Learned estimates of DFT results for materials that may not exist:

| Formula | Space group | Method | ρ × λ (worst axis) [×10⁻¹⁶ Ω m²] |
|---|---|---|---|
| AuHgMn | C2/m, #12 | ML-r2SCAN meta-GGA | 17.9 |
| KMn3Sb5 | Fmmm | ML-r2SCAN+rVV10 | 91 |
| Au5In4Sn | I4/m, #87 | ML-r2SCAN meta-GGA | 10.7 |
| Cu3Ga4MgSr2 | P-4m2, #115 | ML-r2SCAN meta-GGA | 20.3 |
| Ga8InMg3Ta4Y | I4/mmm, #139 | ML-r2SCAN meta-GGA | 36.6 |
| C2MgSTi4 | P-6m2, #187 | ML-r2SCAN meta-GGA | 55 |
| PtSi7Sr2 | P-4m2, #115 | ML-r2SCAN meta-GGA | 63 |
| CuPd3Y2 | P63/mmc, #194 | ML-r2SCAN meta-GGA | 23.1 |
| La4AsSi3 | Pmm2 | ML-r2SCAN meta-GGA | 61 |
| IrAu5Zn6 | P2/m | ML-r2SCAN meta-GGA | 14.4 |
| Al2LaMgPd4 | R-3m, #166 | ML-r2SCAN meta-GGA | 20.2 |
| SrPd3P2 | Imma | ML-r2SCAN meta-GGA | 30.1 |
| As3Ir5 | Pbam, #55 | ML-r2SCAN meta-GGA | 36.2 |
| Ca3IrRh2Sn3 | P-62m, #189 | ML-r2SCAN meta-GGA | 24.6 |
| CeOsSi3 | I4mm, #107 | ML-r2SCAN meta-GGA | 32.3 |
| Mg2PtSc | I4/mmm, #139 | ML-r2SCAN meta-GGA | 18.0 |
| CoRu2Y3 | P4/mmm, #123 | ML-r2SCAN meta-GGA | 19.7 |
| GaHf3N2 | P63/mmc, #194 | ML-r2SCAN meta-GGA | 23.8 |
| CoGaNbZn | I-42m, #121 | ML-r2SCAN meta-GGA | 29.0 |
| AgLa5Mg2 | I4/mcm, #140 | ML-r2SCAN meta-GGA | 31.7 |
| BaCoZn | Imma, #74 | ML-r2SCAN meta-GGA | 41.4 |
| CaAg3Ru | P4/mmm | ML-r2SCAN meta-GGA | 19.3 |
| MgPd3Si6Y5Zn7 | I-4m2, #119 | ML-r2SCAN meta-GGA | 45.8 |
| GeHfTi2 | P4/mmm, #123 | ML-r2SCAN meta-GGA | 19.0 |
| CuPb3Pt | P42/mnm, #136 | ML-r2SCAN+rVV10 | 21.4 |
| CoMg4Sn | Immm, #71 | ML-r2SCAN meta-GGA | 56 |
| BaIr2Zn3 | Cmcm | ML-r2SCAN meta-GGA | 31.2 |
| Bi3CaLa2Pt4 | P-4m2, #115 | ML-r2SCAN+rVV10 | 36.0 |
| Ga2NiY3 | Pnma, #62 | ML-r2SCAN meta-GGA | 60 |
| Ni8Au | I4/mmm | ML-r2SCAN meta-GGA | 7.3 |
| ordered SnAs0.8P0.2 | I4/mmm, #139 | ML-r2SCAN meta-GGA | 10.3 |
| As2Ga7SbSc4Sn | P2/m, #10 | ML-r2SCAN meta-GGA | 44.6 |